According to ML-r2SCAN with spin–orbit coupling, BiSb7Se12 (C2/m, no. 12) has a valence-band linear Rashba/Dresselhaus spin-splitting coefficient of 0.0000 eV Å. According to ML-r2SCAN with spin–orbit coupling, Si5H14Br2N2O3Pt (P-1, no. 2) has a valence-band linear Rashba/Dresselhaus spin-splitting coefficient of 0.0000 eV Å. At the ML-r2SCAN with spin–orbit coupling level, scandium orthoniobate (Cmmm, no. 65) shows a valence-band linear Rashba/Dresselhaus spin-splitting coefficient of 0.0000 eV Å. At the ML-r2SCAN with spin–orbit coupling level, SrPb3Au2O7 (I41/a, no. 88) shows a valence-band linear Rashba/Dresselhaus spin-splitting coefficient of 0.0000 eV Å. At the ML-r2SCAN with spin–orbit coupling level, C12H5N5O2S6 (P-1, no. 2) shows a valence-band linear Rashba/Dresselhaus spin-splitting coefficient of 0.0000 eV Å. At the ML-r2SCAN with spin–orbit coupling level, Br6Sn2Se7 (Pmmm, no. 47) shows a valence-band linear Rashba/Dresselhaus spin-splitting coefficient of 0.0000 eV Å. At the ML-r2SCAN with spin–orbit coupling level, Cs5In(C2Se6)2 (P42/m, no. 84) shows a valence-band linear Rashba/Dresselhaus spin-splitting coefficient of 0.0000 eV Å. According to ML-r2SCAN with spin–orbit coupling, Fr3La(PO4)2 (P21, no. 4) has a valence-band linear Rashba/Dresselhaus spin-splitting coefficient of 0.0942 eV Å. At the ML-r2SCAN with spin–orbit coupling level, K2NaBiCl6 (R-3) shows a valence-band linear Rashba/Dresselhaus spin-splitting coefficient of 0.0000 eV Å. At the ML-r2SCAN with spin–orbit coupling level, Pt(NH3)2(OH)2Br2 (P21/m, no. 11) shows a valence-band linear Rashba/Dresselhaus spin-splitting coefficient of 0.0000 eV Å. At the ML-r2SCAN with spin–orbit coupling level, Ge6H6CdN8O4 (C2/c) shows a valence-band linear Rashba/Dresselhaus spin-splitting coefficient of 0.0000 eV Å. According to ML-r2SCAN with spin–orbit coupling, BaGdAgSe2S (Cmcm, no. 63) has a valence-band linear Rashba/Dresselhaus spin-splitting coefficient of 0.0000 eV Å.